Within ML-r2SCAN meta-GGA, non-crystalline Ni75W9Ti16 (remark: a learned potential made the glass; the modulus is about 15% above a fully relaxed glass's) is found to have a tensile modulus of 137 GPa.
Within ML-r2SCAN+rVV10, 70.7TiO2-22Ta2O5-7.3ZrO2 glass (mol%) (remark: a learned potential made the glass) is found to have a tensile modulus of 108 GPa.
Within ML-r2SCAN+rVV10, Si69B24H7 glass (ρ = 2.107 g/cm³) (remark: a learned potential made the glass) is found to have a tensile modulus of 106 GPa.
Si0.68Al0.19Ti0.13O1.633N0.181 glass was studied in ML-r2SCAN+rVV10 (remark: a learned potential made the glass), where its tensile modulus equals 89 GPa.
As45Al55 glass was studied in ML-r2SCAN+rVV10 (remark: a learned potential made the glass), where its tensile modulus equals 68 GPa.
Within ML-r2SCAN+rVV10, Si0.86B0.14O0.754N0.784 glass (remark: a learned potential made the glass) is found to have a tensile modulus of 150 GPa.
amorphous Si83B11N6 oxynitride with 7% N was studied in ML-r2SCAN+rVV10 (remark: a learned potential made the glass), where its tensile modulus equals 70 GPa.
Within ML-r2SCAN+rVV10, amorphous Si86Nb14 oxynitride with 36% N (remark: a learned potential made the glass) is found to have a tensile modulus of 122 GPa.
Within ML-r2SCAN+rVV10, amorphous Sn43In37Ag12Al8 oxide (remark: a learned potential made the glass) is found to have a tensile modulus of 112 GPa.
amorphous Sn77Si17Zn6 oxide was studied in ML-r2SCAN+rVV10 (remark: a learned potential made the glass), where its tensile modulus equals 111 GPa.
Within ML-r2SCAN+rVV10, Sb23Ge13Se36Te28 glass (remark: a learned potential made the glass) is found to have a tensile modulus of 19 GPa.
Within ML-r2SCAN+rVV10, amorphous Ga17Si16Te46Se21 (remark: a learned potential made the glass) is found to have a tensile modulus of 20 GPa.
Within ML-r2SCAN+rVV10, Zr63N28C9 glass (ρ = 2.972 g/cm³) (remark: a learned potential made the glass) is found to have a tensile modulus of 202 GPa.
a-Si0.68La0.17Al0.15O0.58N0.84 was studied in ML-r2SCAN+rVV10 (remark: a learned potential made the glass), where its tensile modulus equals 148 GPa.
amorphous Mo84Si16 oxide was studied in ML-r2SCAN+rVV10 (remark: a learned potential made the glass), where its tensile modulus equals 42 GPa.
Within ML-r2SCAN+rVV10, Ca0.44Al0.28B0.28O0.708N0.381 glass (remark: a learned potential made the glass) is found to have a tensile modulus of 84 GPa.
amorphous Si45Ba32Nb23 oxide was studied in ML-r2SCAN+rVV10 (remark: a learned potential made the glass), where its tensile modulus equals 54 GPa.
amorphous Pb79Al18Si3 oxide was studied in ML-r2SCAN+rVV10 (remark: a learned potential made the glass), where its tensile modulus equals 36 GPa.
Within ML-r2SCAN+rVV10, amorphous Hf43Si38Y19 oxynitride with 24% N (remark: a learned potential made the glass) is found to have a tensile modulus of 127 GPa.
82.5SnO2-5.8Ga2O3-11.6BaO glass (mol%) was studied in ML-r2SCAN+rVV10 (remark: a learned potential made the glass), where its tensile modulus equals 110 GPa.
amorphous Ni72Al28 oxide was studied in ML-r2SCAN+rVV10 (remark: a learned potential made the glass), where its tensile modulus equals 119 GPa.
Si56As7Te37 glass was studied in ML-r2SCAN+rVV10 (remark: a learned potential made the glass), where its tensile modulus equals 38 GPa.
Within ML-r2SCAN+rVV10, N49H35Nb16 glass (ρ = 1.984 g/cm³) (remark: a learned potential made the glass) is found to have a tensile modulus of 91 GPa.
Within ML-r2SCAN meta-GGA, non-crystalline Al63Ta17Ni20 (remark: a learned potential made the glass; the modulus is about 15% above a fully relaxed glass's) is found to have a tensile modulus of 141 GPa.